Surrogate-model predictions

* wurtzite AlN, Mn_int carrying total charge +3: ML-HSE06 rate-limiting migration barrier 2.16 eV